# A fitted model's guesses for possibly hypothetical materials (not calculations)

Cmcm SrSn(111) on Fm-3m MnO(100) was studied in ML-r2SCAN+rVV10 with HSE06 band edges (remark: this method failed a lab check), where its electron injection barrier equals 1.04 eV. Within ML-r2SCAN with HSE06 band edges, scandium monogermanide on aluminum nitride (0001) (remark: this method failed a lab check) is found to have an electron injection barrier of 2.25 eV. C11H14N2O4 (P21) was studied in ML-HSE06 with spin-orbit coupling where it matters, over all directions, where its electron effective mass equals 6.4 m₀. Rb4Bi3SbO12 (C2/m) was studied in ML-r²SCAN, where its effective mass (holes) equals 7.3 m₀.